Estimates, from a fitted model

# ML-estimated volume modulus [GPa]; ML-estimated formation energy [eV/atom]; ML-estimated Hill shear modulus [GPa]; ML-estimated volume per atom [Å³]
MnTlTe<sub>4</sub> = 25 -0.27 12.9 31
As<sub>2</sub>O<sub>7</sub> = 17 -0.68 13.7 15.5
Ba2Lu2Zr2Mo2O13 = 150 -3.20 80 13.2
Sn3ReSe8O24 = 29 -1.17 19.8 14.8
LuFeB<sub>4</sub> = 220 -0.64 171 9.2
BaSrAs<sub>2</sub>O<sub>7</sub> = 62 -2.39 31.3 15.3
FeSTe<sub>2</sub>Yb<sub>6</sub> = 45 -1.12 26.9 27
Cs<sub>0.08</sub>Rb<sub>0.92</sub>Cl = 17 -2.24 7.5 36